Learned estimates of DFT results:

Calculations on the (100) surface of Fe6NiRh (Pm) with ML-r2SCAN yield a specific surface energy of 2.35 J/m².
With ML-HSE06, we obtain for AlMg7Li7P8 (F-43m) an estimated bandgap energy of 2.27 eV.
With ML-r2SCAN+rVV10, we obtain for (In2O3)0.252(Ga2O3)0.252(SnO2)0.374(Li2O)0.122 glass (remark: a learned potential made the glass) an E_form of -1.89 eV atom⁻¹.
With ML-r2SCAN, we obtain for NaLi5Ni6Al6 (Pm) a bulk modulus of 63 GPa.